Within ML-r2SCAN+U and PBEsol+U, radium cerium platinum oxide (Ra2CePtO6) in No. 194 is found to have an ion-clamped dielectric constant of 6.2.

lanthanum aluminum nitride (LaAlN2) in No. 122 was studied in ML-r2SCAN, where its ion-clamped dielectric constant equals 6.6.

Within ML-HSE06, SrMgCaAl2N4 in No. 10 is found to have an ion-clamped dielectric constant of 4.8.

Within ML-r2SCAN, sulvanite-type copper vanadium selenide is found to have an ion-clamped dielectric constant of 7.8.